crystal; space group; case; theory; remark; result
hexagonal ZnZr4N3; P63/mmc; neutral nitrogen vacancy (V_{N}), N-rich; ML-r2SCAN; -; defect formation energy 3.68 eV
hexagonal NiPd3O7; P63/mcm; temperature: 300; ML-r2SCAN; -; κL (avg., isotopically pure, 300 K, r2SCAN-BTE) 47 W/(m·K)
monoclinic Mg3MnSeBrO5 (111) surface; P21; -; an ML model of the study of adsorption in HSE06 (starting from r2SCAN's structures); -; H adsorption energy (HSE06) -0.74 eV
spinel Mg2GeO4 (100) surface; -; -; ML-r2SCAN+rVV10; -; ionisation energy 7.91 eV
monoclinic Sr3TlV3Co2O15 (110) surface; C2/c; -; ML-r2SCAN; -; ionisation energy 6.04 eV
orthorhombic Rb3Y2ScTe6; Fdd2; calcium substituting for rubidium (Ca_{Rb}); ML-r2SCAN with HSE06 band edges; further charges may be stable; acceptor level (0/-1) above Ev 1.98 eV
orthorhombic Ba2Mg3O5; Immm; -; ML-HSE06; -; estimated Eg 3.93 eV
amorphous silicon zinc barium oxide (Zn/(Si+Zn+Ba) = 0.31, Ba/(Si+Zn+Ba) = 0.27); -; -; ML-r2SCAN; a learned potential made the glass; static dielectric constant 9.8
La2RuNb3; I-4m2; -; ML-r2SCAN; -; K0 87 GPa
In0.75Ga0.25As0.875Sb0.125–AlAsP (P content 18.75%) heterointerface, (001) orientation, at the in-plane lattice constant of GaAs; -; -; ML-HSE06 + spin-orbit coupling; this method failed a lab check; valence band offset of In0.75Ga0.25As0.875Sb0.125 with respect to AlAs0.8125P0.1875 1.09 eV
monoclinic ThCuSiBiTe6; Pm; -; ML-r2SCAN; -; K0 18.3 GPa
orthorhombic GdRu2B2; Fddd; -; ML-r2SCAN; -; K0 188 GPa
tetragonal Zr2NiAl4Ge2; I4/mmm; -; ML-r2SCAN; -; estimated Eg 0.00 eV
cubic CrPtGa; F-43m; -; ML-r2SCAN; -; ΔHf -0.43 eV/atom
cubic La4Hf2GeO12; I-43d; -; ML-HSE06; -; estimated Eg 5.43 eV
rhombohedral Ca6Y4Si10Pt5; R3; -; ML-r2SCAN; -; plasma frequency ωp 2.07 eV
tetragonal Ti8Cu7Sn7Ru2; I4/mmm; -; ML-r2SCAN, quasi-harmonic to first order; -; r²SCAN orientation-averaged coefficient of linear thermal expansion at 300 K 11.5 ppm/K
orthorhombic Al6Co18Ir13Pt3; Cmcm; -; ML-r2SCAN; -; plasma frequency ωp 3.18 eV
Na (111) [Im-3m]/FeS2 (100) [Pa-3]; -; -; ML-r2SCAN+rVV10; this method failed a lab check; separation work 1.11 J/m^2
amorphous silicon indium gallium oxide (In/(Si+In+Ga) = 0.41, Ga/(Si+In+Ga) = 0.13); -; -; ML-r2SCAN+rVV10; a learned potential made the glass; formation energy per atom (E_form) -2.37 eV/atom
monolayer GeSe on TiC(100); -; -; ML-r2SCAN+rVV10 with HSE06 band edges; this method failed a lab check; barrier height ΦBn 1.25 eV
Ge2SiN3; R3m; -; ML-r2SCAN+D4; -; modulus of rigidity (G) 58 GPa
monoclinic SmBiAl2Mo2O12; P21; -; ML-r2SCAN+U; 4f levels left out; estimated Eg 2.38 eV
Pt (001)/Ga-terminated Ti2GaC (0001) (211 MAX structure) stack; -; -; ML-r2SCAN+rVV10; this method failed a lab check; ideal work of separation (W_sep) 4.77 J/m^2